Estimates only: a machine-learned model predicted what each named method would give, and no value below is a calculation or measurement. Some random noise has been added.

Here the relaxed separation work (lower of the values for leaving the impurity on the film or on the substrate) for the Pt(111)/corundum-type Al2O3(0001) stack with Cl at an areal density of 12.8 nm^-2 between the layers (remark: not checked against measurements) is given by ML-estimated r2SCAN as 0.7 J/m2.
According to ML-estimated HSE06, the binding energy of the complex for neutral pair from neutral constituents (energy cost of separating the pair) for a W_i-V_Sn pair in α-SnO (P4/nmm) equals about 1.8 eV.
Next is diamond-cubic Ge (Fd-3m) containing Cu at an interstitial site attached to the vacancy-dopant cluster Bi3V, where ML-estimated HSE06 puts the capture energy (drop in energy on adding one neutral interstitial to the neutral cluster) at 1.66 eV.
This section concerns a nearest-neighbor Cl_O–C_i pair in cubic O3Sc2 (No. 206), whose E_b (isolated defects minus complex) for neutral defects in ML-estimated HSE06 is 1.8 eV.
Within ML-estimated HSE06, the binding energy (energy released on pairing) for neutral pair from neutral constituents for Br$_\text{O}$-Hf$_\text{In}$ in bixbyite In$_2$O$_3$ comes to about -0.3 eV.
This section concerns a nearest-neighbor As_{C}–Cl_{C} pair in 4H-carborundum (P63mc), whose binding energy (positive if they attract) (between neutral defects) in ML-estimated HSE06 is about 0.7 eV.
The ML-estimated r2SCAN number for the dopant segregation energy (positive if the dopant prefers the semiconductor interior to every interface site) of the Cu/Si(110) interface with an extra Al atom between lattice sites (remark: an idealized interface) is -2.3 eV.
For a system consisting of a vacancy of Si next to Sn on Zr's site in ZrSiO4 (I41/amd), the ML-estimated HSE06 pair binding energy for neutral pair from neutral constituents (isolated defects minus complex) is 0.1 eV.
For a vacancy of N next to interstitial vanadium in Si2N2O (Cmc21), the ML-estimated HSE06 binding energy (positive if they attract) (between neutral defects) is about 3.8 eV.
We report the ML-estimated r2SCAN+rVV10 separation energy per unit area (after relaxation, impurity kept on the side that minimizes the energy) for a layer of Ag(001) on a substrate of SrMoO3(110) with a sheet density of 2.3e14 H atoms per cm² sandwiched between them (remark: this method has passed no lab check, and failed one on pairs that react) as 0.9 J/m2.
